Lu2CO5 in P-1
functional: ML-r2SCAN
ε(0): 12

Mg3Be4Hg6Te11Se2 in Cmc21
functional: ML-r2SCAN and r2SCAN+rVV10
ε(0): 13